Estimates from a network trained on simulations for possibly hypothetical materials:

compound & space group & system & theory & remark & result \\
\hline
NaSbO3/KTa0.5Sb0.5O3 on LaInO3(001) & - & - & an ML model of a dielectric-dependent hybrid with spin–orbit coupling & this method failed a lab check & hole barrier from the first layer into the second -0.02 eV \\
rhombohedral CaSiO$_{3}$ & No. 166 & Ca interstitial, at the defect's most favorable μ limit & ML-r2SCAN with HSE06 band edges & further charges may be stable & formation energy with Fermi level in mid gap 6.53 eV \\
NiTe$_{2}$ contact to single-layer Bi$_{2}$Te$_{3}$ & - & - & ML-r2SCAN+rVV10 with HSE06 band edges & this method failed a lab check & electron barrier -0.44 eV \\
BeTa2S4 & Pnnm & (010) surface, from the bulk band edges & ML-r²SCAN & - & ionization energy 4.05 eV \\
orthorhombic ScRu$_{2}$AlO$_{6}$ & No. 33 & - & ML-PBE0 & - & electronic permittivity 6.55 \\
hexagonal SrMn$_{6}$As$_{4}$ & No. 187 & Mn–As antisite pair, charge: 0 & ML-r²SCAN & - & energy to exchange two nearby atoms 2.97 eV \\
Ca in contact with GaAs (001) & - & - & ML-r²SCAN & - & interface energy -3.40 J/m² \\
cubic Sr$_{8}$AlSn$_{2}$Se$_{11}$(100) surface & No. 198 & - & ML-r2SCAN+rVV10 & - & surface energy 0.52 J/m2 \\
cubic UN & No. 225 & neutral N-site vacancy, N-rich chemical potentials & ML-GGA-PBEsol & - & defect formation energy 4.53 eV \\
tetragonal RbSrNpS$_{4}$ & No. 107 & - & ML-r2SCAN+rVV10 & - & mean electron mass 4.4 m_e \\
cubic Fe$_{6}$CrO$_{8}$ & No. 225 & - & ML-r2SCAN+U & - & bulk modulus 177 GPa \\
tetragonal Zr$_{3}$Co$_{2}$Pd & No. 123 & - & ML-r²SCAN & - & estimated band gap 0.00 eV \\